Estimated by a model fitted to DFT

ML-r2SCAN+rVV10 gives YAg (110) on top of Ag (100) a work of separation of 2.22 J/m^2.

ML-r2SCAN+rVV10 gives Hf3Te2 (001) on top of Ti (0001) a work of separation of 2.07 J/m^2.

ML-r2SCAN+rVV10 gives Fd-3m LuRh2(111) on Pbcn V2C(010) a work of separation of 4.83 J/m^2.

ML-r2SCAN+rVV10 predicts that Cr2O3 (01-12) on top of SnNb2O6 (100) has a work of separation of 0.82 J/m^2.

ML-r2SCAN+rVV10 gives cubic La (111) on top of LaMg2 (100) a work of separation of 1.73 J/m^2.

ML-r2SCAN+rVV10 gives ZrRu (100) on top of TlF3 (101) (remark: this method failed a lab check: work of separation) a work of separation of 8.62 J/m^2.

ML-r2SCAN+rVV10 predicts that P6/mmm YCu5(10-10) on Pmc21 AlGaN2(100) [wurtzite (11-20)] (remark: this method failed a lab check: work of separation) has a work of separation of 2.32 J/m^2.

ML-r2SCAN+rVV10 gives the Na2O (111)–La (001) interface (remark: this method failed a lab check: a work of adhesion's change between two substrates) a work of separation of 0.95 J/m^2.